Surrogate-model predictions

formula  symmetry  system  functional  remark  result
rhombohedral LaAlO3  R-3c  complex of gallium substituting for aluminum and a magnesium atom occupying a lanthanum site  ML-estimated HSE06  -  complex binding energy, Ga_Al(+1) + Mg_La(+1) → Ga_Al–Mg_La(+2) 0.26 eV
ZrSiO4  I41/amd  complex of La occupying one Zr site and C substituting for O at nearest-neighbour separation  surrogate HSE06  -  association energy for C_O(-1) + La_Zr(-1) → C_O–La_Zr(-2) -0.37 eV
4H-SiC  -  complex of S replacing a C atom and interstitial Mn  ML-HSE06  -  complex binding energy for total charge +4 -2.21 eV
CdTe  -  Pd interstitial in the +2 charge state, zinc-blende  ML-predicted r2SCAN  -  activation energy for migration 0.64 eV
ZB InP  -  Si at a site normally held by In immediately neighbouring an extra F atom between lattice sites  estimated HSE06  -  binding energy (positive if they attract) (between neutral defects) 1.6 eV
LiTaO3  R3c  H migration by the interstitial mechanism, rhombohedral, charge -1  surrogate HSE06  -  hopping barrier for long-range diffusion 0.76 eV
α-quartz SiO2  P3221  nearest-neighbour pair of As at a site normally held by Si and Ga at a site normally held by O  ML-HSE06  shallow levels aren't counted  position of the +3/+2 level above the VBM 0.85 eV
α-Al2O3  R-3c  nearest-neighbour pair of the Ni_Al substitutional defect and C substituting for Al  ML-predicted HSE06  -  binding energy (positive if they attract) (C_Al(+2) + Ni_Al(+1) → C_Al–Ni_Al(+3)) 0.28 eV
zinc-blende BAs  -  0 state of Ru on interstitial sites  ML-HSE06  -  migration barrier 1.71 eV
c-Si  -  complex formed by interstitial vanadium and interstitial Cl  ML-predicted HSE06  -  binding energy (positive if they attract) (Cl_i(+1) + vanadium_i(0) → Cl_i–vanadium_i(+1)) 1.07 eV
ZnO  P63mc  Mn interstitial, q = +1, wurtzite  ML-r2SCAN  -  long-range migration barrier 0.66 eV
zinc-blende SiGe  -  1NN complex of a single F interstitial with Ru substituting for Si, an ordered alloy  estimated HSE06  shallow levels aren't counted  +1/0 level, VBM-referenced 0.39 eV
zinc-blende GaAs  -  N interstitial beside a Sc_Ga substitution  ML-HSE06  -  binding energy of the complex formed via Sc_Ga(0) + N_i(+1) → Sc_Ga–N_i(+1) 0.38 eV
wurtzite GaN  -  Y_Ga substitutional defect in the first coordination shell of a single P atom replacing N  ML-HSE06  -  binding energy at E_F = the conduction band's bottom -0.44 eV
zinc-blende ZnSe  -  Zr interstitial, q = +1  surrogate HSE06  -  long-range migration barrier 1.5 eV
β-Si3N4  -  Cd on Si's site next to Zn on Si's site  estimated HSE06  shallow levels aren't counted  transition level above valence band (-3/-4) 3 eV
rutile SnO2  P42/mnm  B_Sn-C_O pair  ML-predicted HSE06  shallow levels aren't counted  ε(+3/+1) referenced to the valence band edge 2.21 eV
Hf0.5Zr0.5O2 in hafnia's polar orthorhombic form, with Hf and Zr in alternate (001) planes  -  one Si atom in place of a host Zr atom immediately neighbouring one Ba atom in place of a host Zr atom  ML-predicted HSE06  shallow levels aren't counted  ε(0/-2) referenced to the valence band edge 1.86 eV
bixbyite In2O3  -  Ti atom occupying an In site next to an extra, interstitial Ni atom  ML-predicted HSE06  shallow levels aren't counted  E_C − ε(+2/+1) 0.6 eV
CuAu-I ordered InGaAs2  P-4m2  complex of Be in place of one In atom and substitutional Te on the As sublattice, an ordered alloy  estimated HSE06  -  reaction energy gain for Be_In(-1) + Te_As(+1) → Be_In–Te_As(0) 0.45 eV
wurtzite BeO  -  nearest-neighbor pair of Re in place of one Be atom and P replacing an O atom  ML-HSE06  -  energy released by the reaction P_O(-1) + Re_Be(+1) → P_O–Re_Be(0) 2.36 eV
monoclinic HfO2  -  empty Hf lattice site as a nearest neighbour of a single Na interstitial  surrogate HSE06  shallow levels aren't counted  transition level above valence band (+2/+1) 0.31 eV
w-AlN  -  complex of B on the Al sublattice and one P atom in place of a host N atom at nearest-neighbour separation  ML-estimated HSE06  -  binding energy in the neutral charge state 1.08 eV
orthorhombic Si2N2O  -  nearest-neighbour pair of C at a site normally held by N and Y at a site normally held by Si  ML-predicted HSE06  -  energy gain upon C_N(+1) + Y_Si(+1) + h⁺ → C_N–Y_Si(+3) 1.43 eV